# ML estimates for known or invented materials

Ag2SSe2Sn in Cmc2_1 / ML-r²SCAN / elastic stiffness C33: 76 GPa
IrSSi in P2_1/c / ML-r2SCAN+rVV10 and r2SCAN / mean longitudinal optical phonon energy: 45.7 meV